ML-r2SCAN+rVV10 predicts that hafnium titanium silicon lanthanum oxide glass (Ti/(Hf+Ti+Si+La) = 0.24, Si/(Hf+Ti+Si+La) = 0.13, La/(Hf+Ti+Si+La) = 0.11) (remark: a learned potential made the glass) has an E-modulus of 119 GPa.
ML-r2SCAN+rVV10 gives Sn-Sb-Si-As glass (26 at.% Sb, 24 at.% Si and 16 at.% As, balance Sn) (remark: a learned potential made the glass) an E-modulus of 46 GPa.
ML-r2SCAN+rVV10 predicts that Ge-Ta-Sb glass (44 at.% Ta and 12 at.% Sb, balance Ge) (remark: a learned potential made the glass) has an E-modulus of 105 GPa.
ML-r2SCAN+rVV10 gives SiLaBON glass (30.1 at.% Si, 5.8 at.% La, 5.4 at.% B, 22.3 at.% O and 36.4 at.% N) (remark: a learned potential made the glass) an E-modulus of 139 GPa.
ML-r2SCAN+rVV10 gives C-Sr glass (22 at.% Sr, balance C, mass density 3.146 g cm⁻³) (remark: a learned potential made the glass) an E-modulus of 278 GPa.
ML-r2SCAN+rVV10 gives amorphous In62Ni38 oxynitride with 6% N (remark: a learned potential made the glass) an E-modulus of 106 GPa.
ML-r2SCAN predicts that Co-W glass (37 at.% W, balance Co) (remark: a learned potential made the glass; the modulus is about 15% above a fully relaxed glass's) has an E-modulus of 197 GPa.
ML-r2SCAN+rVV10 gives Y-Mg-As glass (21 at.% Mg and 11 at.% As, balance Y) (remark: a learned potential made the glass) an E-modulus of 46 GPa.
ML-r2SCAN+rVV10 predicts that amorphous Si65Sr22Sc13 oxide (remark: a learned potential made the glass) has an E-modulus of 68 GPa.
ML-r2SCAN+rVV10 predicts that S-Te-Ge glass (36 at.% Te and 25 at.% Ge, balance S) (remark: a learned potential made the glass) has an E-modulus of 18 GPa.
ML-r2SCAN+rVV10 predicts that Ge-Se-S glass (38 at.% Se and 6 at.% S, balance Ge) (remark: a learned potential made the glass) has an E-modulus of 37 GPa.
ML-r2SCAN+rVV10 predicts that titanium tantalum bismuth oxide glass (Ta/(Ti+Ta+Bi) = 0.35, Bi/(Ti+Ta+Bi) = 0.18) (remark: a learned potential made the glass) has an E-modulus of 93 GPa.
ML-r2SCAN+rVV10 gives amorphous Al77La23 oxynitride with 16% N (remark: a learned potential made the glass) an E-modulus of 125 GPa.
ML-r2SCAN gives Fe-B-Nb-C glass (19 at.% B, 7 at.% Nb and 5 at.% C, balance Fe) (remark: a learned potential made the glass; the modulus is about 15% above a fully relaxed glass's) an E-modulus of 178 GPa.
ML-r2SCAN+rVV10 gives N-Mo glass (49 at.% Mo, balance N, mass density 3.186 g cm⁻³) (remark: a learned potential made the glass) an E-modulus of 411 GPa.
ML-r2SCAN+rVV10 gives hafnium scandium yttrium zirconium oxide glass (Sc/(Hf+Sc+Y+Zr) = 0.26, Y/(Hf+Sc+Y+Zr) = 0.21, Zr/(Hf+Sc+Y+Zr) = 0.17) (remark: a learned potential made the glass) an E-modulus of 137 GPa.